ScAsIr is known to have a room-temperature ML-estimated thermal conductivity of 0.0221 W/(cm K).